{"formula": "monoclinic Al2 O5 Zr1(100)", "sg": "C2/c", "case": "from the bulk band edges", "xc": "ML-r2SCAN meta-GGA", "ionization potential [eV]": 6.89}